Surrogate-model predictions

We ran ML-estimated r2SCAN+rVV10 on a rhombohedral Ba3As2O8(0001)/tetragonal tin dioxide (101) stack and found that its work of separation is 0.61 J/m². We ran ML-estimated r2SCAN+rVV10 on a tetragonal strontium disulfide (112)/tetragonal Cu2CdSnTe4(001) stack and found that its work of separation is 0.57 J/m². We ran ML-estimated r2SCAN+rVV10 on an orthorhombic La3TaO7(100)/tetragonal CZTS(001) stack and found that its work of separation is 1.78 J/m². When I-4 ZnGa2Se4(001) on I41/a BaMoO4(001) is calculated with ML-estimated r2SCAN+rVV10, the work of separation is 0.78 J/m². When a cubic LaPt2(111)/orthorhombic beryllium silicon nitride (100) stack is calculated with ML-estimated r2SCAN+rVV10 (remark: this method failed a lab check: work of separation), the work of separation is 3.15 J/m². When a hexagonal molybdenum disulfide (0001)/rhombohedral scandium chloride (0001) stack is calculated with ML-estimated r2SCAN+rVV10, the work of separation is 0.22 J/m². We ran ML-estimated r2SCAN+rVV10 on I4/mmm WSi2(101) on R-3c GaF3(0001) (remark: this method failed a lab check: work of separation) and found that its work of separation is 1.75 J/m². When a monoclinic Ta2Te3(20-1)/triclinic CaGe2O5(010) stack is calculated with ML-estimated r2SCAN+rVV10 (remark: this method failed a lab check: work of separation), the work of separation is 0.31 J/m². We ran ML-estimated r2SCAN+rVV10 on a rhombohedral BiAlO3(11-20)/tetragonal cobalt(II) fluoride (100) stack and found that its work of separation is 1.87 J/m². We ran ML-estimated r2SCAN+rVV10 on a tetragonal TiGa3(101)/tetragonal pentamolybdenum trisilicide (101) stack and found that its work of separation is 3.82 J/m². We ran ML-estimated r2SCAN+rVV10 on a hexagonal magnesium diboride (0001)/hexagonal LaZn5(0001) stack and found that its work of separation is 4.16 J/m². When Fm-3m CdO(100) on Fm-3m RbH(100) is calculated with ML-estimated r2SCAN+rVV10, the work of separation is 0.49 J/m². We ran ML-estimated r2SCAN+rVV10 on a hexagonal ZrNi3(10-11)/tetragonal Nb3B2(100) stack and found that its work of separation is 5.36 J/m². We ran ML-estimated r2SCAN+rVV10 on a cubic titanium nitride (100)/tetragonal tetrapalladium sulfide (100) stack and found that its work of separation is 2.22 J/m². We ran ML-estimated r2SCAN+rVV10 on a hexagonal molybdenum phosphide (10-10)/cubic gallium arsenide (100) stack (remark: this method failed a lab check: work of separation) and found that its work of separation is 1.23 J/m². When a cubic lead selenide (100)/cubic rubidium manganese fluoride (100) stack is calculated with ML-estimated r2SCAN+rVV10, the work of separation is 0.75 J/m².